ML estimates for possibly hypothetical materials (not simulated directly)

[ML-r²SCAN] Sc2Zr3N4 (P-3m1), (0001) surface: work function = 4.47 eV